## Hf3O3N2 [Cm], Nb on Hf's site
ML-HSE06 results
remark: further charges may be stable
(+1/0) charge transition level above the VBM: 3.05 eV

## monoclinic PdSeO3 (palladium selenite) [C2/m, No. 12], F_O
ML-HSE06 results
remark: further charges may be stable
(+1/0) charge transition level above the VBM: 1.26 eV